Machine-learning estimates, not calculations

## α-Al2O3 (R-3c), (N_O–Li_Al) defect complex
estimated HSE06 results
association energy (Li_Al (q = -1) + N_O (q = +1) -> (Li_Al–N_O) (q = 0), positive = bound): 2.34 eV

## diamond cubic Si, (Mn_i–F_i) defect complex
estimated HSE06 results
association energy (F_i (q = -1) + Mn_i (q = +1) -> (F_i–Mn_i) (q = 0), positive = bound): 1.3 eV

## ferroelectric orthorhombic HfO2, (Fe_i–Ta_Hf) defect complex
ML-estimated HSE06 results
association energy (Ta_Hf (q = -3) + Fe_i (q = 0) -> (Ta_Hf–Fe_i) (q = -3), positive = bound): 0.92 eV

## 4H-SiC (P63mc), Sb on Si's site next to interstitial Li
ML-predicted HSE06 results
association energy (Sb_Si (q = +1) + Li_i (q = -1) -> (Sb_Si–Li_i) (q = 0), positive = bound): 1.02 eV

## hexagonal GaN, (Ni_i–Ag_Ga) defect complex
estimated HSE06 results
association energy (neutral defects, positive = bound): 2.99 eV

## rutile SnO2 (P42/mnm), Ca on Sn's site next to Sb on Sn's site
estimated HSE06 results
association energy (Fermi energy at mid-gap, positive = bound): 1.01 eV

## β-Ga2O3 (C2/m), Fe on Ga's site next to Y on Ga's site
ML-predicted HSE06 results
association energy (Fe_Ga (q = +1) + Y_Ga (q = 0) -> (Fe_Ga–Y_Ga) (q = +1), positive = bound): 0.19 eV

## wurtzite AlN, (S_N–Fe_Al) defect complex
ML-HSE06 results
association energy (Fe_Al (q = 0) + S_N (q = +1) -> (Fe_Al–S_N) (q = +1), positive = bound): 0.25 eV

## c-In2O3, (V_O–S_O) defect complex
surrogate HSE06 results
association energy (Fermi energy at the conduction band edge, positive = bound): 0.46 eV

## zinc-blende GaAs, (Cu_i–Se_As) defect complex
estimated HSE06 results
association energy (Se_As (q = +1) + Cu_i (q = -1) -> (Se_As–Cu_i) (q = 0), positive = bound): 0.58 eV

## anatase TiO2 (I41/amd), C on Ti's site next to C on Ti's site
estimated HSE06 results
association energy (C_Ti (q = 0) + C_Ti (q = 0) + 2 e⁻ -> (C_Ti–C_Ti) (q = -2), positive = bound): 0.9 eV

## beta-Si3N4, (Li_i–Fe_Si) defect complex
estimated HSE06 results
association energy (Fe_Si (q = -2) + Li_i (q = +1) -> (Fe_Si–Li_i) (q = -1), positive = bound): 2.04 eV

## diamond-cubic Ge, (Cr_i–P_Ge) defect complex
ML-estimated HSE06 results
association energy (neutral defects, positive = bound): 0.27 eV

## 2H-MoS2 (P63/mmc), (Na_Mo–Mn_Mo) defect complex
surrogate HSE06 results
association energy (Mn_Mo (q = +1) + Na_Mo (q = -1) -> (Mn_Mo–Na_Mo) (q = 0), positive = bound): 0.91 eV

## monoclinic ZrO2 (P21/c), (C_i–Hf_Zr) defect complex
surrogate HSE06 results
association energy (Hf_Zr (q = 0) + C_i (q = +4) -> (Hf_Zr–C_i) (q = +4), positive = bound): 0.15 eV

## cubic BAs (F-43m), C on As's site next to Ca on B's site
ML-HSE06 results
association energy (neutral defects, positive = bound): 1.78 eV